Estimates for ideal, clean interfaces

formula  theory  remark  work of separation per unit area [J m-2]
P6$_3$/mmc GaSe(0001) deposited on C2/c ZrMo$_2$O$_8$(20$\bar{1}$)  ML-predicted r2SCAN+rVV10  -  0.2
Pnnm Zr$_2$Se(010) deposited on Pm$\bar{3}$n Nb$_3$Pt(111)  ML-predicted r2SCAN+rVV10  -  3.7
F$\bar{4}$3m GaP(110) deposited on P2$_1$/c Ca$_3$WO$_6$(010)  ML-predicted r2SCAN+rVV10  -  1.4
Pm$\bar{3}$m TbZn(100) deposited on Fd$\bar{3}$m YPt$_2$(111)  ML-predicted r2SCAN+rVV10  -  3.6
Cmce CoGe$_2$(111) deposited on Fm$\bar{3}$m Mg$_2$Ge(111)  ML-predicted r2SCAN+rVV10  this method failed a lab check: work of separation  1.1
Fm$\bar{3}$m ScSb(100) deposited on Fm$\bar{3}$m Li$_2$Se(110)  ML-predicted r2SCAN+rVV10  this method failed a lab check: work of separation  0.8
I$\bar{4}$3d Y$_2$C$_3$(100) deposited on I4mm Pb$_2$ZrTiO$_6$(110) [perovskite (100)]  ML-predicted r2SCAN+rVV10  this method failed a lab check: work of separation  2.1
P6$_3$/mmc C(0001) deposited on Pnnm CuSe$_2$(001)  ML-predicted r2SCAN+rVV10  -  0.3